Output of a DFT surrogate for materials that may not exist.

Calculations on cubic MgAl2O4(110) with a trigonal MgBr2(0001) overlayer with ML-r2SCAN+rVV10 with HSE06 band edges yield an E_v(MgBr2) - E_v(MgAl2O4) of -0.10 eV.
Calculations on PrB3In6 (space group Pmmn) with ML-r²SCAN yield a shear elastic modulus of 34.4 GPa.
With ML-HSE06 + spin-orbit coupling, we obtain for the junction between GaAs0.4375P0.5625 and AlAs0.9375P0.0625 on GaAs(110) (remark: this method failed a lab check) an E_v(GaAs0.4375P0.5625) - E_v(AlAs0.9375P0.0625) of 0.42 eV.
Calculations on Mn4B (space group No. 47) with ML-r²SCAN yield an estimated E_g of 0.00 eV.
Calculations on tetragonal K2PdCl4(111)/monoclinic TaON(100) with ML-r2SCAN+rVV10 (remark: this method failed a lab check) yield a work of separation of 0.47 J m⁻².
Calculations on the tetragonal TaTe4(100)/cubic CdF2(110) interface, lattice match 2 with ML-r2SCAN+rVV10 with HSE06 band edges (remark: this method failed a lab check) yield a φ_Bn of 1.73 eV.
With ML-r2SCAN+U and HSE06, we obtain for PdMoO3 (space group No. 87) an ε_∞ of 7.11.
Calculations on a Tm dopant on an Au site (TmAu) in AuOF (space group No. 148) with ML-HSE06 (remark: further charges may be stable; 4f levels left out) yield a (1+/0) defect level above the top of the valence band of 0.58 eV.
Calculations on amorphous Ni3Al with ML-r²SCAN (remark: a learned potential made the glass) yield a density (d) of 7.47 g/cc.
With ML-r2SCAN+rVV10 with HSE06 band edges, we obtain for a F dopant on a Te site (FTe) in Ga2Te3 (space group No. 9) (in the growth regime where the defect forms most readily) (remark: further charges may be stable) a defect formation energy E^f for a mid-gap Fermi level of 1.36 eV.
With ML-r²SCAN, we obtain for amorphous iron-gallium-phosphorus (73 at.% Fe, 8 at.% Ga and 19 at.% P) (remark: a learned potential made the glass) a density (d) of 7.20 g/cc.
With an ML model of a dielectric-dependent hybrid + spin-orbit coupling, we obtain for the junction between NaTa0.25Nb0.75O3 and KTaO3 on KTaO3(001) (remark: this method failed a lab check) an E_v(NaTa0.25Nb0.75O3) - E_v(KTaO3) of 0.22 eV.